Estimated by a model fitted to DFT

When the Cu_i-Cu_i complex in monoclinic HfO2 is calculated with ML-HSE06, the binding energy (positive if they attract) (between neutral defects) is 1.31 eV.

When N migration by the interstitial mechanism in Si (space group Fd-3m) (diamond-cubic, charge 0) is calculated with ML-predicted r2SCAN, the energy barrier for diffusion (excluding formation) is 1.01 eV.

When interstitial Mo atoms, q = +4 in HfSiO4 (space group I41/amd) (zircon-type) is calculated with ML-predicted r2SCAN, the activation energy for migration is 1.17 eV.

We ran ML-predicted r2SCAN on interstitial Ni atoms in charge state +1 in wurtzite AlN and found that its migration energy is 1.01 eV.

When a nearest-neighbor pair of magnesium at a silicon site and substitutional boron on the silicon sublattice in 3C-SiC is calculated with estimated HSE06, the binding energy (positive if they attract) (Fermi level at the valence band's top) is 0.76 eV.

When a Lu_Al substitution paired with Ti at an Al site in α-Al2O3 is calculated with estimated HSE06 (remark: shallow levels aren't counted), the +1/0 transition level relative to the CBM (downward) is 4 eV.

We ran estimated HSE06 on diffusing Fe interstitials in charge state +1 in SnO (tetragonal) and found that its migration barrier is 0.47 eV.

When migration of interstitial phosphorus in WSe2 (space group P63/mmc) (bulk 2H, charge +1) is calculated with ML-estimated HSE06, the long-range migration barrier is 1.1 eV.

When the As_In-Ba_In pair in zinc-blende InP (space group F-43m) is calculated with ML-estimated HSE06, the binding energy (positive if they attract) (As_In(+2) + Ba_In(-1) → As_In–Ba_In(+1)) is 1 eV.

We ran ML-estimated HSE06 on a single Si atom replacing Ga in the first coordination shell of the Na_i defect in zinc-blende GaAs (space group F-43m) and found that its binding energy associated with Si_Ga(+1) + Na_i(+1) → Si_Ga–Na_i(+2) is -0.37 eV.

When the 1NN complex of Mn substituting for Ga with Fe substituting for Ga in wurtzite GaN is calculated with ML-HSE06, the binding energy with the Fermi level at the conduction band's bottom is -0.22 eV.

When interstitially diffusing As, q = +3 in Y3Al5O12 (garnet) is calculated with ML-predicted r2SCAN, the activation energy for migration is 1.23 eV.

When the Ta_Hf-Ta_Hf complex in HfZrO4 (space group Pc) (an ordered alloy) is calculated with ML-estimated HSE06, the binding energy (positive if they attract) (Ta_Hf(-1) + Ta_Hf(0) → Ta_Hf–Ta_Hf(-1)) is 0.28 eV.

When Se_int carrying total charge +2 in CdTe (space group F-43m) (zinc-blende) is calculated with surrogate r2SCAN, the hopping barrier for long-range diffusion is 0.68 eV.

We ran ML-r2SCAN on In migration by the interstitial mechanism in ZrSiO4 (space group I41/amd) (zircon-type, charge +1) and found that its activation energy for migration is 0.19 eV.

We ran surrogate HSE06 on the Ge_La-Co_i pair in hexagonal La2O3 (space group P-3m1) and found that its pair binding energy (Ge_La(-1) + Co_i(0) → Ge_La–Co_i(-1)) is 0.92 eV.